Estimated by a model fitted to DFT

Formula & Method & Remark & Work of separation [J/m²] \\
\hline
film of rhombohedral Bi (0001) on hexagonal GaS (0001) & ML-estimated r²SCAN+rVV10 & this method failed a lab check: work of separation & 0.2 \\
film of tetragonal Nb4N5 (100) on body-centered cubic W (110) & ML-estimated r²SCAN+rVV10 & - & 3.5 \\
film of cubic Laves phase YRh2 (110) on body-centered cubic Nb (110) & ML-estimated r²SCAN+rVV10 & - & 4.4 \\
Ir(001) on MgAl2O4(001) (spinel structure) & ML-estimated r²SCAN+rVV10 & this method failed a lab check: a work of adhesion's change between two substrates & 1.1 \\
film of cubic FeRh (100) on cubic KCl (100) & ML-estimated r²SCAN+rVV10 & this method failed a lab check: work of separation & 0.7 \\
film of orthorhombic BaNb2O6 (010) on tetragonal CuAlS2 (110) & ML-estimated r²SCAN+rVV10 & - & 1.1 \\
film of cubic LaMg (111) on rhombohedral Al2O3 (0001) & ML-estimated r²SCAN+rVV10 & this method failed a lab check: work of separation & 2.1 \\
P-3m1 CaI2(0001) on I-42d MgGeP2(110) & ML-estimated r²SCAN+rVV10 & - & 0.2 \\
film of cubic Pd3Sn (111) on tetragonal Sn (101) & ML-estimated r²SCAN+rVV10 & - & 2.1 \\
film of cubic ScAs (100) on body-centered cubic Mo (111) & ML-estimated r²SCAN+rVV10 & - & 2.5 \\
film of cubic YB12 (110) on cubic pyrochlore Ca2Nb2O7 (110) & ML-estimated r²SCAN+rVV10 & this method failed a lab check: work of separation & 1.4 \\
film of hexagonal WC (10-10) on cubic BAs (110) & ML-estimated r²SCAN+rVV10 & this method failed a lab check: work of separation & 2.5 \\